Predictions of a model fitted to DFT for possibly hypothetical materials.

Zn2Cu2Eu3As4 (P-3m1) | ML-r2SCAN | best-axis ρλ: 95 ×10⁻¹⁶ Ω m²